amorphous Ga47Si6S32Te15 by ML-HSE06 (remark: a learned potential made the glass) → predicted gap without tail states 2.2 eV
amorphous Mg–Si–O–N (27.5 at.% Mg, 16.1 at.% Si, 49.6 at.% O and 6.8 at.% N) by ML-r2SCAN (remark: a learned potential made the glass) → predicted gap with tail states 3.4 eV
amorphous GeAsS (atomic ratio Ge:As:S = 7:19:74) by ML-HSE06 (remark: a learned potential made the glass) → predicted gap without tail states 3.0 eV
amorphous AsSe (atomic ratio As:Se = 9:91) by ML-HSE06 (remark: a learned potential made the glass) → predicted gap without tail states 2.2 eV
amorphous Si–Al–Mg–Ti–O (17.2 at.% Si, 9.5 at.% Al, 5.1 at.% Mg, 4.8 at.% Ti and 63.4 at.% O) by ML-HSE06 (remark: a learned potential made the glass) → predicted gap with tail states 4.5 eV
amorphous Ge–Y–O (19.5 at.% Ge, 16.6 at.% Y and 63.9 at.% O) by ML-r2SCAN (remark: a learned potential made the glass) → predicted gap with tail states 3.9 eV
amorphous Ti–Y–Si–O (17.6 at.% Ti, 11.6 at.% Y, 6 at.% Si and 64.7 at.% O) by ML-HSE06 (remark: a learned potential made the glass) → predicted gap with tail states 4.4 eV
amorphous SiTeS (atomic ratio Si:Te:S = 14:15:71) by ML-HSE06 (remark: a learned potential made the glass) → predicted gap without tail states 2.4 eV